Learned estimates of DFT results (not calculations)

compound & functional & remark & volumetric mass density [g/cm³] \\
\hline
a-Sr₀.₃Cu₀.₂₈Zr₀.₂₈Si₀.₁₄ & ML-r²SCAN & a learned potential made the glass & 4.62 \\
non-crystalline Te₀.₃₉In₀.₂₅Ga₀.₂Ag₀.₁₆ & ML-r2SCAN+rVV10 & a learned potential made the glass & 6.31 \\
a-Ti₀.₅₆Co₀.₃₆B₀.₀₈ & ML-r²SCAN & a learned potential made the glass & 6.03 \\
non-crystalline Sn₀.₅₉Ge₀.₂₁Si₀.₁₁Te₀.₀₉ & ML-r2SCAN+rVV10 & a learned potential made the glass & 5.71 \\
non-crystalline Se₀.₇₇Si₀.₂Ge₀.₀₃ & ML-r2SCAN+rVV10 & a learned potential made the glass & 3.64 \\
non-crystalline S₀.₆₁Ge₀.₁₉Te₀.₁₅Sb₀.₀₅ & ML-r2SCAN+rVV10 & a learned potential made the glass & 3.33 \\
non-crystalline S₀.₄₆As₀.₂₃Se₀.₁₇Te₀.₁₄ & ML-r2SCAN+rVV10 & a learned potential made the glass & 3.68 \\
amorphous Fe69Ba16Hf15 oxide & ML-r2SCAN+rVV10 & a learned potential made the glass & 5.96 \\